Machine-learning estimates for real and hypothetical materials (not simulated directly):

compound  symmetry  functional  plasmonic quality −ε1/ε2 at 633 nm
Pb2Ru5Co2GaZn4  P4mm, No. 99  ML-r2SCAN  0.1
HgIrCa2C  P4/mmm, No. 123  ML-r2SCAN  0.2
Y2P  P-3m1, No. 164  ML-r²SCAN+rVV10  0.0
ZnSr5B2  Immm, No. 71  ML-r2SCAN  0.7
CoNi3Mg2  R-3m, No. 166  ML-r2SCAN  0.7
TiZn2Au  Cm, No. 8  ML-r2SCAN  0.0
CoFeAl3Y3  Cmcm, No. 63  ML-r2SCAN  0.1
In5Pd2Ta  I-43m, No. 217  ML-r2SCAN  0.0
K3PtLi2O6  R-3m, No. 166  ML-r2SCAN  0.0
BiCu4Sr  F222, No. 22  ML-r2SCAN  0.2
Si7Al5  C2/m, No. 12  ML-r2SCAN  0.0
ZrPd2Pt5  C2/m  ML-r2SCAN  0.3
YPt6B3  Cm  ML-r2SCAN  0.1
Sc2Pd4InPt  P4/mmm  ML-r2SCAN  0.0
Al4CuPt3Sr2  P-4m2, No. 115  ML-r2SCAN  0.9
BaPt2Si2  P4/nmm  ML-r2SCAN  0.5